Estimates, from a fitted model

For each compound: ML-estimated E_g [electron volts]; ML-estimated volume per atom [Å³/atom]; ML-estimated Debye temperature [kelvin]; ML-estimated formation enthalpy [eV/atom]; ML-estimated static permittivity
YbFe2ErO6 2.0 11.19 461 -2.81 27
Cu2Te5Tm2 0.46 26.8 184 -0.91 17
Al0.03In0.97As 0.47 27.7 245 -0.30 15
InP0.6AgSn1.4S6 2.0 22.7 218 -0.49 15
Zr0.3B0.7N 3.0 9.83 699 -1.26 14
tetragonal CdSiSb2 (space group I-42d, no. 122) 1.0 29.2 224 -0.03 15
AlSb0.98Si0.02 1.6 28.9 293 -0.25 12
AlAs0.41P0.59 2.2 21.3 456 -0.74 10
SnPdSe 0.38 20.6 241 -0.54 32
Sn0.35Ge0.65Se 1.0 24.4 202 -0.36 27
Tm2(SeO4)3 4.9 14.52 310 -1.78 8
AuCrSnS4 1.1 20.1 241 -0.56 17
ZnBiSe3 1.1 26.0 177 -0.46 31
orthorhombic CsZnS3P (space group Cmcm, no. 63) 3.3 27.3 192 -0.93 7.9
Ba3Cr4S9 1.4 21.7 298 -1.50 15
Na0.6Ag0.4In5S8 2.1 22.9 242 -0.76 17
Cs2Br4.15SnCl1.85 3.3 34.4 118 -1.57 7.0
Ca3CdIrO6 0.9 12.72 373 -2.32 14
Ge6Te10Pb 0.62 30.7 156 -0.17 31
Sb4Mg2SiS10 2.0 23.4 235 -0.68 29
In0.01B0.99P 2.1 11.90 925 -0.55 9
IrP2.7As0.3 0.9 15.89 463 -0.69 17
Mg3NiAl8O16 4.8 9.32 861 -3.28 8
Cu0.99La0.01O 1.3 10.53 349 -0.82 12